Predictions of a model fitted to DFT for materials that may not exist (not first-principles results)

When CdTe(001) contacted by RhIn is calculated with ML-r2SCAN meta-GGA, the interface energy E_int is 0.72 J/m².